Machine-learning estimates, not calculations

Compound, System, Theory, Remark, Transition level above valence band (+5/+3) [eV]
m-HfO2, B on Hf's site next to Hf on O's site, surrogate HSE06, shallow levels aren't counted, 2.29